ML estimates for materials that may not exist

Calculations on a film of tetragonal MnPd (110) on hexagonal BaAgP (11-20) with ML-r²SCAN+rVV10 with HSE06 band edges (remark: this method failed a lab check) yield an electron barrier of 0.26 eV.

With ML-r²SCAN+rVV10 with HSE06 band edges, we obtain for Cmcm ScSi(111) on Pmc21 InGaN2(100) [wurtzite (11-20)] (remark: this method failed a lab check) an electron barrier of -0.14 eV.

With ML-r²SCAN+rVV10 with HSE06 band edges, we obtain for a film of rhombohedral Ni3C (01-12) on orthorhombic SiSe2 (010) (remark: this method failed a lab check) an electron barrier of 0.98 eV.

With ML-r²SCAN+rVV10 with HSE06 band edges, we obtain for Fm-3m ScAs(100) on P63/mmc YCuO2(10-10) (remark: this method failed a lab check) an electron barrier of 1.63 eV.

With ML-r²SCAN+rVV10 with HSE06 band edges, we obtain for a film of monoclinic NbTe2 (20-1) on cubic PtP2 (100) (remark: this method failed a lab check) an electron barrier of 0.88 eV.

Calculations on Cmcm Y3Ge4(001) on I4/m Ga2Te5(100) with ML-r²SCAN+rVV10 with HSE06 band edges (remark: this method failed a lab check) yield an electron barrier of 0.66 eV.

With ML-r²SCAN+rVV10 with HSE06 band edges, we obtain for a film of rhombohedral PdCoO2 (0001) on rhombohedral TlBiTe2 (0001) (remark: this method failed a lab check) an electron barrier of -0.55 eV.

Calculations on a film of hexagonal Re (10-10) on hexagonal BaNiO3 (10-10) with ML-r²SCAN+rVV10 with HSE06 band edges (remark: this method failed a lab check) yield an electron barrier of 0.45 eV.

Calculations on P4/mmm FePt(100) on I41/a CaZnF4(112) with ML-r²SCAN+rVV10 with HSE06 band edges (remark: this method failed a lab check) yield an electron barrier of 1.97 eV.

Calculations on a film of orthorhombic Cu2SnTe3 (010) on scheelite-type CaWO4 (001) with ML-r²SCAN+rVV10 with HSE06 band edges (remark: this method failed a lab check) yield an electron barrier of 1.51 eV.

With ML-r²SCAN+rVV10 with HSE06 band edges, we obtain for a film of hexagonal Be (0001) on orthorhombic K2Se3 (010) (remark: this method failed a lab check) an electron barrier of 0.42 eV.

Calculations on a film of B35 CoSn (10-10) on hexagonal CdSe (10-10) with ML-r²SCAN+rVV10 with HSE06 band edges (remark: this method failed a lab check) yield an electron barrier of 0.09 eV.

With ML-r²SCAN+rVV10 with HSE06 band edges, we obtain for I4/mcm W2B(101) on Fm-3m Be2C(111) (remark: this method failed a lab check) an electron barrier of 1.14 eV.

With ML-r²SCAN+rVV10 with HSE06 band edges, we obtain for a film of marcasite-type NiSb2 (101) on trigonal HfS2 (0001) (remark: this method failed a lab check) an electron barrier of 0.29 eV.

Calculations on P-3m1 PdTe2(0001) on Fm-3m CaS(100) with ML-r²SCAN+rVV10 with HSE06 band edges (remark: this method failed a lab check) yield an electron barrier of 2.33 eV.

With ML-r²SCAN+rVV10 with HSE06 band edges, we obtain for a film of monoclinic TaSb2 (10-1) on cubic CdTe (110) (remark: this method failed a lab check) an electron barrier of 0.53 eV.

With ML-r²SCAN+rVV10 with HSE06 band edges, we obtain for Fm-3m Pt(111) on Fm-3m CaSe(100) (remark: this method failed a lab check) an electron barrier of 1.29 eV.

With ML-r²SCAN+rVV10 with HSE06 band edges, we obtain for Fm-3m Ca(100) on Ia-3 La2O3(110) (remark: this method failed a lab check) an electron barrier of 0.55 eV.

Calculations on a film of Pu2C3-type Y2C3 (100) on rhombohedral AlF3 (11-20) with ML-r²SCAN+rVV10 with HSE06 band edges (remark: this method failed a lab check) yield an electron barrier of 2.05 eV.

Calculations on Fm-3m Pt(111) on Pnma BeAl2O4(101), fit 2 with ML-r²SCAN+rVV10 with HSE06 band edges (remark: this method failed a lab check) yield an electron barrier of 4.92 eV.

With ML-r²SCAN+rVV10 with HSE06 band edges, we obtain for a film of face-centered cubic Pt (100) on cubic ZrOS (100) (remark: this method failed a lab check) an electron barrier of 1.61 eV.

Calculations on a film of hexagonal VB2 (10-11) on tetragonal BaTiO3 (110) with ML-r²SCAN+rVV10 with HSE06 band edges (remark: this method failed a lab check) yield an electron barrier of 0.00 eV.

With ML-r²SCAN+rVV10 with HSE06 band edges, we obtain for a film of face-centered cubic Au (100) on tetragonal ZnSiAs2 (110) (remark: this method failed a lab check) an electron barrier of 1.10 eV.

With ML-r²SCAN+rVV10 with HSE06 band edges, we obtain for a film of WC-type ZrTe (11-20) on anosovite-type Ta3N5 (110) (remark: this method failed a lab check) an electron barrier of 0.14 eV.

Calculations on a film of face-centered cubic Ag (111) on 4H-CdBr2 (0001) [4H polytype] with ML-r²SCAN+rVV10 with HSE06 band edges (remark: this method failed a lab check) yield an electron barrier of 0.12 eV.

Calculations on a film of face-centered cubic Ag (111) on matlockite-type BaHBr (001) with ML-r²SCAN+rVV10 with HSE06 band edges (remark: this method failed a lab check) yield an electron barrier of 1.73 eV.

With ML-r²SCAN+rVV10 with HSE06 band edges, we obtain for a film of trigonal Ni2In3 (10-10) on cubic CoAl2O4 (100) (remark: this method failed a lab check) an electron barrier of 2.82 eV.

Calculations on a film of rhombohedral B13C2 (01-12) on rhombohedral CuGaO2 (01-12) with ML-r²SCAN+rVV10 with HSE06 band edges (remark: this method failed a lab check) yield an electron barrier of 0.97 eV.

Calculations on a film of face-centered cubic Pt (111) on cubic PbSe (110) with ML-r²SCAN+rVV10 with HSE06 band edges (remark: this method failed a lab check) yield an electron barrier of -0.08 eV.

Calculations on a film of trigonal Sc2C (01-11) on B1 MgO (100) with ML-r²SCAN+rVV10 with HSE06 band edges (remark: this method failed a lab check) yield an electron barrier of 2.10 eV.

With ML-r²SCAN+rVV10 with HSE06 band edges, we obtain for a film of tetragonal CoGa3 (001) on triclinic HfZrO4 (001) [baddeleyite (001)] (remark: this method failed a lab check) an electron barrier of 1.30 eV.

Calculations on a film of hexagonal WC (10-10) on cubic NbRuSb (100) with ML-r²SCAN+rVV10 with HSE06 band edges (remark: this method failed a lab check) yield an electron barrier of 0.41 eV.